Hf2Mg3Ni6B2Ru5 [P3] was studied in ML-r2SCAN, where its reflectance at the dip equals 49.5 %.
Within ML-r2SCAN, TaLaBa2O6 [Pc] (at 300 K) is found to have a lattice thermal conductivity κ_L of 1.20 W/mK.
Ni5Pd5Mo2 [C2/m] was studied in ML-r2SCAN, where its RMS Fermi velocity equals 2.02 ×10⁵ m/s.
Within ML-r2SCAN+rVV10, HfTiTe2Se2 [I4mm] is found to have a mean ε2 over 800–2500 nm (interband only, no Drude term) of 12.8.
Fe6Cr2ScC3 [P-3m1] was studied in ML-r2SCAN+D4, where its absolute spin polarisation at the Fermi level equals 10.4 %.
Au(111) on ZrC(110) (rock salt structure) was studied in ML-r2SCAN+rVV10, where its interfacial separation equals 2.15 Å.
CoY6Te2 [P-62m] was studied in ML-r2SCAN, where its solar absorptance α_s (opaque) equals 48.9 %.
Within ML-r2SCAN, Ba2TeO3 [Immm] is found to have a transverse wave speed c_T of 2.11 km s⁻¹.
Within ML-r2SCAN, a neutral Ir vacancy in AgPd2Ir2 [Fddd] is found to have a vacancy-induced Δμ_tot of 0.005 μ_B.
spinel In2MnO4 was studied in ML-r2SCAN+U, where its vibrational free energy at 1000 K equals -240 meV atom⁻¹.
Fe4BaSc [P-3m1] was studied in ML-r2SCAN (remark: probably metallic, and in good metals electrons carry most of the heat), where its amorphous limit of the lattice thermal conductivity equals 0.619 W/mK.
Sn10H12S3 [C2/m] was studied in ML-r2SCAN+rVV10, where its E(VB) − E(VB−1) equals 0.169 eV.
Within ML-r2SCAN, MgTi3N [Cmcm] is found to have a C33 of 222 GPa.
Within ML-GW (G₀W₀@r2SCAN), NbLi7O6 [R3] is found to have a predicted E_g^dir (with SOC) of 6.81 eV.
Sc4Cu2ZnGa [R-3m] was studied in ML-r2SCAN, where its transverse wave speed c_T equals 2.97 km s⁻¹.
EuBa8B6N12 [Pm-3m] was studied in ML-r2SCAN, where its site magnetic moment (max.) equals 6.7 μ_B.
Within ML-r2SCAN+rVV10, scandium(III) bromide [R-3] (at 300 K) is found to have a lattice thermal conductivity κ_L of 1.84 W/mK.
Ru2GaNi9 [P4/mmm] was studied in ML-r2SCAN, where its C33 equals 298 GPa.
Within ML-r2SCAN+U shifted to the HSE06 gap, K3Co(NO3)F4 [Pnma] is found to have a refractive index n_c at 589 nm of 1.52.
Tl2ZnBr4 [P21] was studied in ML-r2SCAN+rVV10, where its C13 equals 13 GPa.
Within ML-r2SCAN+rVV10, Si19TeH18S6O15 [P-1] is found to have an electron effective mass m_n* (density of states) of 4.2 m0.
Within ML-r2SCAN+rVV10 and r2SCAN, ordered Mg0.25Cd0.25Zn0.5Se [I-42m] is found to have an absolute hydrostatic piezoelectric constant d_h of 0.00 pC/N.
tetragonal BaHfN2(001) covered by cubic NiAl(110) was studied in ML-r2SCAN+rVV10 with HSE06 band edges (remark: this method failed a lab check), where its E_F − E_v at the interface equals 0.80 eV.
Ir4Co [P6_3/mmc] was studied in ML-r2SCAN, where its density of states at the Fermi level equals 0.96 per eV per atom.
Sn2Zr4O [C2/m] was studied in ML-r2SCAN, where its lowest bulk plasmon energy equals 16.1 eV.
Tl2Se4H2O8 [P2_1/c] was studied in ML-r2SCAN+rVV10, where its C33 equals 38 GPa.
Sc2W4C3N3 [R-3m] was studied in ML-r2SCAN, where its 450 nm reflectance equals 41.7 %.
Ta2Au4Ge3C3 [I4/mmm] was studied in ML-r2SCAN, where its N(E_F) equals 0.307 per eV per atom.
The (101) facet of silver aluminum diselenide [I-42d] was studied in ML-r2SCAN+rVV10, where its predicted surface band gap equals 1.48 eV.
Si2H6S [P4_32_12] was studied in ML-r2SCAN with spin–orbit coupling, where its spin-orbit-induced spin splitting in the valence band equals 0.01 meV.
GaSiSe3 [R-3] was studied in ML-r2SCAN+rVV10 and r2SCAN, where its polaron-renormalized hole effective mass equals 1.31 m0.
Within ML-r2SCAN+rVV10, ZnSe2O6F2 [P-3] is found to have a vibrational free energy at 50 K of 71.1 meV atom⁻¹.